Estimates for ideal, clean interfaces

According to ML-estimated r2SCAN+rVV10, Fm-3m Ir2P(110) on Fddd Ag2SO4(011) (remark: this method failed a lab check: work of separation) has an interfacial work of separation of 1.54 J m⁻².

According to ML-estimated r2SCAN+rVV10, monoclinic Nb₂Se(001) deposited on Heusler Co₂MnGe(111) has an interfacial work of separation of 2.58 J m⁻².

At the ML-estimated r2SCAN+rVV10 level, orthorhombic Ir₃Si₄(100) deposited on rhombohedral RbSmO₂(101̄4) (remark: this method failed a lab check: work of separation) shows an interfacial work of separation of 1.23 J m⁻².

According to ML-estimated r2SCAN+rVV10, trigonal La₂O₃(0001) deposited on rhombohedral CrGeTe₃(0001) has an interfacial work of separation of 0.46 J m⁻².